the interface between Ba and AlN(10-10) was studied in ML-r²SCAN, where its energy per unit interface area equals 1.61 J m-2.
Pm-3m TaIr3(110) on Pa-3 PtP2(100), fit 3 was studied in ML-r2SCAN+rVV10 (remark: this method failed a lab check), where its work of separation (WoS) equals 4.13 J m-2.
Within ML-r2SCAN+rVV10 with HSE06 band edges, Fm-3m TmN(100) on I-42d CuGaTe2(110) (remark: 4f levels left out) is found to have a valence band lineup (TmN measured from CuGaTe2) of -0.48 eV.
Within ML-r²SCAN, glassy Sn0.48Mg0.29Si0.15Ga0.08O1.67 (remark: a learned potential made the glass) is found to have a static dielectric constant ε0 of 11.7.
Within ML-r2SCAN+rVV10, a BaSr3Cu2(011) slab in C2/m is found to have a surface energy of 0.42 J m-2.
Within ML-r2SCAN+rVV10, glassy SiCaOxNy (Si:Ca = 58:42, O:N = 50:50) (remark: a learned potential made the glass) is found to have a Young's modulus E of 113 GPa.
Within ML-r²SCAN, one rhodium and one manganese atom with their lattice sites swapped in MnRh3B4 in Pm (charge: 0) is found to have a total energy change on exchanging the positions of two nearby atoms of 0.15 eV.
Within ML-r2SCAN and r2SCAN+rVV10, Bi3ScSe6 in P21/m is found to have an εs of 46.2.
Within ML-r²SCAN, BaCaZnSeS2 in Cmcm is found to have an εs of 12.1.
Within ML-r2SCAN, quasi-harmonic to first order, CaSc3MnAl13Pd2 in Pmm2 is found to have a direction-averaged linear expansion coefficient αL(300 K) computed with the r2SCAN functional of 12.2 ×10⁻⁶ K⁻¹.
Within ML-r2SCAN+rVV10, TeF6 in R-3 is found to have an estimated band-gap energy of 5.45 eV.
Within ML-r2SCAN+rVV10, orthorhombic Ga(001) on trigonal TiTe2(0001) (remark: this method failed a lab check) is found to have a work of separation (WoS) of 0.56 J m-2.
Si0.09375Ge0.90625/Si0.125Ge0.875 on AlAs0.3125P0.6875(001) was studied in ML-HSE06 + spin-orbit coupling (remark: this method failed a lab check), where its conduction band lineup (Si0.125Ge0.875 measured from Si0.09375Ge0.90625) equals -0.05 eV.
The (10-10) surface of Fe3GaIn2 in P6/mmm was studied in ML-RPBE, where its nitrogen adsorption energy calculated with the RPBE functional equals -0.09 eV.
Within ML-HSE, Ca3TcIn3Sn2 in P-62m is found to have an estimated band-gap energy of 0.00 eV.
Within ML-r2SCAN+rVV10, Fr2CsRb3Cu3As3 in Cmmm is found to have a ΔHf of -0.41 eV/atom.
K0.5Ag0.5TaO3/SrSn0.5Ti0.5O3, strained to SrTiO3 (001) was studied in an ML model of a dielectric-dependent hybrid + spin-orbit coupling (remark: this method failed a lab check), where its valence band lineup (K0.5Ag0.5TaO3 measured from SrSn0.5Ti0.5O3) equals 0.63 eV.
Nb6MoSn in Pm-3 was studied in ML-r²SCAN, where its estimated band-gap energy equals 0.00 eV.
Within ML-r²SCAN, GdPtBi in P63/mmc is found to have a ρ(300 K) of 55 uOhm cm.
orthorhombic PtSi(011) on rhombohedral CuGaO2(01-12) was studied in ML-r2SCAN+rVV10 (remark: this method failed a lab check), where its work of separation (WoS) equals 1.38 J m-2.
Zn(0001) on Sr-terminated SrHfO3(010) (orthorhombic perovskite structure) was studied in ML-r2SCAN+rVV10 (remark: this method failed a lab check), where its interfacial cleavage energy equals 0.83 J m-2.
Within ML-r2SCAN+rVV10 with HSE06 band edges, cubic YNiSb(110) covered by cubic Nb(110) (remark: this method failed a lab check) is found to have an n-type barrier height of 0.11 eV.
Within ML-r²SCAN, Ag7Cu5Sc in Pm is found to have a ΔHf of 0.00 eV/atom.
Within ML-r2SCAN+rVV10, BeGaAlO4 in Imma is found to have a mean κ_lat at 300 K with no phonon–isotope scattering (r2SCAN phonon BTE) of 30.6 W/mK.
A strontium-site vacancy in Sr2Mg(OH)6 in P21/c was studied in ML-DD-RSH-CAM (remark: further charges may be stable), where its (+1/0) thermodynamic transition level above the valence band edge equals 2.07 eV.
Within ML-r²SCAN, the (11-22) surface of CuMnPtO6 in P-31c is found to have an E_vac − EF of 6.70 eV.
BL CrAgAs2Te6 was studied in ML-r2SCAN+rVV10 (remark: this method failed a lab check), where its reversible work of separation per unit interface area equals 0.349 J m-2.
Pm-3n Nb3Ge(110) on Pbcn Rh2O3(001) was studied in ML-r2SCAN+rVV10 with HSE06 band edges (remark: this method failed a lab check), where its n-type barrier height equals 0.96 eV.
a Ti3Zr2Mo(010) slab in C2/m was studied in ML-r²SCAN, where its surface energy equals 1.87 J m-2.
Within an ML model of a dielectric-dependent hybrid + spin-orbit coupling, SrZrO3/AgSbO3 on KTaO3(001) (remark: this method failed a lab check) is found to have a valence band lineup (SrZrO3 measured from AgSbO3) of -1.04 eV.
Within ML-r²SCAN, Cu4Ti11W24 in R-3 is found to have a ΔHf of -0.03 eV/atom.
Within ML-r²SCAN, Cs2TiOF4 in Cmcm is found to have a ΔHf of -3.36 eV/atom.